According to ML-HSE06 with spin–orbit coupling, In0.8125Al0.1875As/In0.5Ga0.5As on In0.625Al0.375As(001) (remark: this method failed a lab check) has an electron barrier from the first layer into the second of -0.10 eV.

At the ML-HSE06 with spin–orbit coupling level, the interface of AlSb0.0625As0.9375 with Al0.625In0.375As (substrate: InP(001)) (remark: this method failed a lab check) shows an electron barrier from the first layer into the second of 0.06 eV.

At the ML-HSE06 with spin–orbit coupling level, the interface of GaSb0.625As0.375 with Ga0.6875In0.3125As (substrate: AlAs0.25Sb0.75(110)) (remark: this method failed a lab check) shows an electron barrier from the first layer into the second of -0.56 eV.

At the ML-HSE06 with spin–orbit coupling level, the interface of Mg0.1875Zn0.8125Se with Ge (substrate: GaAs(001)) (remark: this method failed a lab check) shows an electron barrier from the first layer into the second of -0.09 eV.

According to ML-HSE06 with spin–orbit coupling, the interface of Al0.625In0.375N with In0.1875Al0.125Ga0.6875N (substrate: GaN(10−10)) (remark: this method failed a lab check) has an electron barrier from the first layer into the second of 0.02 eV.

According to ML-HSE06 with spin–orbit coupling, the interface of Ge0.71875Si0.28125 with Ge0.03125Si0.96875 (substrate: Si0.5Ge0.5(001)) (remark: this method failed a lab check) has an electron barrier from the first layer into the second of -0.55 eV.

At the ML-HSE06 with spin–orbit coupling level, the interface of AlSb0.375As0.625 with In0.625Al0.375As0.9375P0.0625 (substrate: GaAs(001)) (remark: this method failed a lab check) shows an electron barrier from the first layer into the second of -0.13 eV.

According to ML-HSE06 with spin–orbit coupling, the interface of Ge with Si0.40625Ge0.53125Sn0.0625 (substrate: Ge(110)) (remark: this method failed a lab check) has an electron barrier from the first layer into the second of -0.06 eV.

At the ML-HSE06 with spin–orbit coupling level, the interface of In0.25Al0.625Ga0.125N with AlN (substrate: AlN(0001)) (remark: this method failed a lab check) shows an electron barrier from the first layer into the second of 1.55 eV.

At the ML-HSE06 with spin–orbit coupling level, the interface of CdTe0.25S0.75 with Zn0.3125Cd0.6875S0.4375Se0.5625 (substrate: InP(001)) (remark: this method failed a lab check) shows an electron barrier from the first layer into the second of 0.10 eV.

According to ML-HSE06 with spin–orbit coupling, Al0.0625Ga0.9375As0.75P0.25/AlP0.625Sb0.375 on GaAs(001) (remark: this method failed a lab check) has an electron barrier from the first layer into the second of -0.21 eV.

At the ML-HSE06 with spin–orbit coupling level, AlAs0.1875P0.8125/In0.6875Ga0.3125P on GaAs0.75P0.25(001) (remark: this method failed a lab check) shows an electron barrier from the first layer into the second of 0.22 eV.